Output of a DFT surrogate (not first-principles results)

When Sr3Cd12Cu13Ru2O33 (space group P4/mmm, #123) is calculated with ML-r2SCAN meta-GGA, the Debye temperature is 402 K.
We ran ML-r2SCAN meta-GGA on CaCoCuZn (space group I-4m2) and found that its Debye temperature is 294 K.
When TiNiP (space group Pnma, #62) is calculated with ML-r2SCAN meta-GGA, the Debye temperature is 590 K.
We ran ML-r2SCAN meta-GGA on SrAg6Nb2 (space group P4/mmm) and found that its Debye temperature is 219 K.
When Ge3OSe3 (space group Cmcm, #63) is calculated with ML-r²SCAN+rVV10, the Debye temperature is 234 K.
When LiSr4Sb3O12 (space group Im-3m, #229) is calculated with ML-r2SCAN meta-GGA, the Debye temperature is 524 K.
We ran ML-r²SCAN+rVV10 on ordered TlSe0.5S0.5 (space group Fmmm, #69) and found that its Debye temperature is 137 K.
When Bi2PtO2 (space group I222) is calculated with ML-r2SCAN meta-GGA, the Debye temperature is 166 K.